compound, symmetry, system, method, remark, trap level Et − Ev (0/+1) [eV]
orthorhombic NiBaO2, Cmcm, substitutional Cl impurity at the O site, ML-r2SCAN with HSE06 band edges, further charges may be stable, 1.33
tetragonal ZnBeSi2P4, I-4, substitutional vanadium impurity at the Zn site, ML-DFT-HSE06, further charges may be stable, 0.89
orthorhombic InAgMg4O6, Cmcm, Ag on the Mg site, ML-r2SCAN with HSE06 band edges, further charges may be stable, 0.48
orthorhombic Ga2SiSe5, C222_1, Ga on the Si site, ML-DFT-HSE06, further charges may be stable, 0.22